Estimated by a model fitted to DFT

crystal; system; functional; result
baddeleyite (zirconium dioxide); S_O-Cu_i pair; ML-estimated HSE06 hybrid DFT; binding energy (positive if they attract) (S_O(+2) + Cu_i(+2) → S_O–Cu_i(+4)) -0.39 eV
theta-aluminum oxide; Si_Al-Ni_i pair; ML-estimated HSE06 hybrid DFT; binding energy (positive if they attract) (Si_Al(+1) + Ni_i(+1) → Si_Al–Ni_i(+2)) -0.51 eV